In place of calculations or measurements, all entries below give a machine-learned model's estimate of what the named method would yield. Some random noise has been added.

Method: ML-estimated HSE06 hybrid DFT; property: complex binding energy (neutral defects, positive = bound); structure: a complex of nickel substituting for silicon and platinum substituting for silicon in zinc blende carborundum; value: 1.3 eV.
Note that the ML-estimated HSE06 hybrid DFT E_bind for neutral pair from neutral constituents (energy cost of separating the pair) for the H_P-Ba_Ga associate in 3C-GaP is 3.0 eV.
According to ML-estimated HSE06 hybrid DFT, the association energy (neutral defects, positive if bound) for Cu on Si's site next to Se on Si's site in zinc-blende SiGe (F-43m, an ordered alloy) equals 1.85 eV.
ML-estimated HSE06 hybrid DFT complex binding energy (neutral pair from neutral constituents, energy cost of separating the pair) for a defect pair of a substitutional Zr atom and a substitutional Sr atom (ZrGe–SrGe) in germanium: about 2.49 eV.
Density functional theory with ML-estimated HSE06 hybrid DFT puts the pairing energy for neutral defects (positive if bound) for a defect pair of Zn-site As and a H interstitial in GaInO₄Zn (P2/m, modeled as an ordered alloy) at 1.3 eV.
For the binding energy (positive if they attract) (between neutral defects) of interstitial Cu next to interstitial Zr (Cu_i–Zr_i) in zincblende GeSi (ordered alloy), ML-estimated HSE06 hybrid DFT yields 0.6 eV.
Within ML-estimated HSE06 hybrid DFT, the binding energy of the added interstitial for interstitial oxygen attached to a monovacancy with one Al substituted in its first shell in diamond-cubic Ge (Fd-3m) (remark: all defects neutral) comes to 2.1 eV.
The interfacial work of separation (both surfaces relaxed, impurity retained by the one that binds it more strongly) for the Au(111)/A-type sesquioxide-structured La2O3(0001) interface after the addition of 1.3e15 hydrogen atoms per square centimetre (remark: not checked against measurements), according to ML-estimated r2SCAN meta-GGA, is 0.16 J m⁻².
Entry for amorphous Al2O3 on Si(001) with the Li_i defect at the interface (remark: an idealized interface; a learned potential made the glass): ML-estimated r2SCAN meta-GGA segregation energy (best interface site versus semiconductor bulk, negative values favour pile-up) = -1.5 eV.
System: a single boron atom replacing Si where Mg (hcp) meets SiGe(001) (remark: an idealized interface); functional: ML-estimated r2SCAN meta-GGA; energy of segregation (dopant at the optimal interface site minus dopant in the semiconductor): -0.79 eV.
ML-estimated HSE06 hybrid DFT | interstitial Co next to interstitial Co in rutile GeO2 (P42/mnm) | E$_{b}$ (energy cost of separating the pair) for neutral defects | about -0.7 eV
